Estimated by a model fitted to DFT

At the ML-HSE06 level, a C interstitial paired with a K interstitial in 3C-SiC (remark: shallow levels aren't counted) shows a +3/+2 level, VBM-referenced of 0.23 eV.

At the ML-estimated HSE06 level, the O_Hf-Zr_Hf pair in monoclinic HfO2 (space group P21/c) (remark: shallow levels aren't counted) shows a +1/0 thermodynamic level (from VBM) of 1.34 eV.

According to ML-HSE06, the Ba_Al-Se_O pair in θ-Al2O3 (space group C2/m) (remark: shallow levels aren't counted) has a ε(+1/0) − E_V of 2.25 eV.

According to ML-HSE06, W occupying one Al site next to the Si_N substitutional defect in wurtzite AlN (remark: shallow levels aren't counted) has a E(+2/+1) − E_VBM of 2.53 eV.

According to ML-HSE06, the Sc_Zr-Fe_i complex in monoclinic ZrO2 (remark: shallow levels aren't counted) has a transition level above valence band (+3/+2) of 0.22 eV.

According to ML-HSE06, Ga on the Si site paired with a Zn_Si substitution in α-quartz SiO2 (remark: shallow levels aren't counted) has a E(-1/-2) − E_VBM of 2.88 eV.

According to ML-estimated HSE06, the nearest-neighbour configuration of In substituting for Hf and the La-on-Hf substitution in Hf0.5Zr0.5O2 in hafnia's polar orthorhombic form, with Hf and Zr in alternate (001) planes (remark: shallow levels aren't counted) has a (+2/+1) level measured from the valence band maximum of 0.4 eV.